ML-r²SCAN+rVV10 gives Li2ZnGe5 (No. 122) a ΔHf of -0.1 eV atom⁻¹.
ML-HSE06 + SOC gives GaN/In0.1875Ga0.8125N on In0.375Ga0.625N(0001) (remark: this method failed a lab check) a conduction band offset Ec(In0.1875Ga0.8125N) − Ec(GaN) of -0.4 eV.
ML-HSE06 + SOC gives ZnSe/In0.0625Ga0.9375As on GaAs(110) (remark: this method failed a lab check) a conduction band offset Ec(In0.0625Ga0.9375As) − Ec(ZnSe) of -0.1 eV.
ML-r²SCAN+rVV10, quasi-harmonic to first order gives Cs12AlGa3Sb8 (No. 9) an average linear CTE at 300 K (r2SCAN) of 26 ppm/°C.
ML-HSE06 predicts that Ba3Mg9Al4O16F4 (No. 89) has a predicted band gap Eg of 6.3 eV.
ML-r²SCAN+rVV10 with HSE06 band edges predicts that a P_{In} center in AgInSe2 (No. 122) (in the growth that favours it most) (remark: further charges may be stable) has a formation energy with the Fermi level at midgap of 1.2 eV.
ML-r2SCAN predicts that MoSO4 (No. 13) has a hole effective mass mp* of 2.7 m0.
ML-r²SCAN with HSE06 band edges gives an O_{i} center in Mn3ZnO4 (No. 65) (in the growth that favours it most) (remark: further charges may be stable) a formation energy with the Fermi level at midgap of 2.2 eV.
ML-r²SCAN+rVV10 predicts that the Pt (100)/PbBrF (001) interface (remark: this method failed a lab check) has an interfacial work of separation of 0.9 J m-2.
ML-r2SCAN gives SiO2/HfO2 (amorphous, oxide dipole layer with Al/La = 75/25) (remark: a learned potential made the glass; this method failed a lab check; the HfO2 is largely crystalline) a Vth change of -0.16 V.
ML-HSE06 predicts that a Bi_{Sn} center in Sb3InSn2Se8 (No. 6) (remark: further charges may be stable) has a charge-state transition level (+1/0) referenced to the VBM of 0.8 eV.
ML-r²SCAN+rVV10 predicts that the (001) facet of La3Zn2Si8Sn2N3O22 (No. 15) has an ionisation energy of 6.2 eV.
ML-PBEsol gives La6RuSn2 (No. 189) a ΔHf of -0.5 eV atom⁻¹.
ML-r2SCAN gives the (01-12) surface of SrZn2P2 (P-3m1) an ionisation energy of 3.8 eV.
ML-r2SCAN gives Sc2ZrRh (No. 63) a bulk elastic modulus of 90 GPa.
ML-HSE06 predicts that a K_{Cs} center in CsOH (No. 62) (remark: further charges may be stable) has a charge-state transition level (0/-1) referenced to the VBM of 5.3 eV.